Pm-3m RbMnF3(100) on P4/nmm LaOF(001) was studied in ML-r²SCAN+rVV10 (remark: this method failed a lab check), where its interface separation energy equals 1.28 J m⁻².